Estimates, from a fitted model

For each compound: ML-estimated mean atomic volume [Å³]; ML-estimated thermal conductivity [W m⁻¹ K⁻¹]; ML-estimated bulk modulus [GPa]
Ti3N, 13.8 15 165
F2NNaO4W2, 14.2 1.6 48.9
CoGa2Re (Amm2), 13.3 22 201
Dy4Ga12Ge, 19.0 20 79
Si1.8Ge0.2As2Se, 23 3.4 41.3
H4MnN4Na2O10, 11.5 1.5 24.8
F4ORbV (Pnma), 15.8 1.0 17.7
FO12Pb5V3, 15.6 1.0 48.0
BFH4NPS4, 14.8 1.3 13.1
CH6N4Se, 10.3 2.1 12.1
F3GeLi, 13.6 1.7 22.0
CsLaTe2, 43 1.2 25.1
EuNi, 23 15 42.9
H7N3O4SSn4, 13.3 1.7 22.6
Ba2NaCoO6, 14.5 1.9 68
Ag3ScSe3, 22 0.39 58